| compound | theory | remark | electron barrier [eV] |
|---|---|---|---|
| tantalum(110) (Im-3m)/CaIn2P2(0001) (P63/mmc) contact | ML-r2SCAN+rVV10 with HSE06 band edges | this method failed a lab check | 1.07 |
| ditantalum silicide (112) (I4/mcm)/magnesium silicon nitride (010) (Pna21) contact | ML-r2SCAN+rVV10 with HSE06 band edges | this method failed a lab check | 2.57 |
| PtSb(10-10) (P63/mmc)/zirconia(11-1) (P21/c) contact | ML-r2SCAN+rVV10 with HSE06 band edges | this method failed a lab check | 1.86 |
| P6/mmm LaGa2(10-12) on P21/c LaVO4(001) | ML-r2SCAN+rVV10 with HSE06 band edges | this method failed a lab check | 0.55 |
| tungsten disilicide (001) (I4/mmm)/BaMg2P2(0001) (P-3m1) contact | ML-r2SCAN+rVV10 with HSE06 band edges | this method failed a lab check | 0.34 |
| zirconium dihydride (101) (I4/mmm)/bismuth selenide (0001) (R-3m) contact | ML-r2SCAN+rVV10 with HSE06 band edges | this method failed a lab check | -0.87 |
| Fm-3m Au(111) on Fm-3m BaSe(100) | ML-r2SCAN+rVV10 with HSE06 band edges | this method failed a lab check | 1.13 |
| niobium digermanide (10-10) (P6222)/Ca3SiO(100) (Pnma) contact | ML-r2SCAN+rVV10 with HSE06 band edges | this method failed a lab check | 0.70 |
| P21/c Co2Al9(101) on Ibam Ba2ZnAs2(010) | ML-r2SCAN+rVV10 with HSE06 band edges | this method failed a lab check | 0.25 |
| silver(111) (Fm-3m)/Sr2GeSe4(100) (Ama2) contact, fit 2 | ML-r2SCAN+rVV10 with HSE06 band edges | this method failed a lab check | 0.70 |
| PaIr3(110) (Pm-3m)/Ag2ZnSiSe4(010) (Pc) contact | ML-r2SCAN+rVV10 with HSE06 band edges | this method failed a lab check | 0.87 |
| P63/mmc ZrNi3(10-10) on I4/mcm CsN3(100) | ML-r2SCAN+rVV10 with HSE06 band edges | this method failed a lab check | 2.01 |
| PtSn(10-10) (P63/mmc)/barium hexafluorogermanate (10-10) (R-3m) contact | ML-r2SCAN+rVV10 with HSE06 band edges | this method failed a lab check | 2.09 |
| hafnium(10-10) (P63/mmc)/silica(001) (P41212) contact | ML-r2SCAN+rVV10 with HSE06 band edges | this method failed a lab check | 2.59 |
| yttrium disilicide (10-11) (P6/mmm)/lanthanum lutetium oxide (100) (Pnma) contact | ML-r2SCAN+rVV10 with HSE06 band edges | this method failed a lab check | 2.65 |
| AlTi4N3(0001) (P63/mmc)/strontium telluride (100) (Fm-3m) contact | ML-r2SCAN+rVV10 with HSE06 band edges | this method failed a lab check | -0.05 |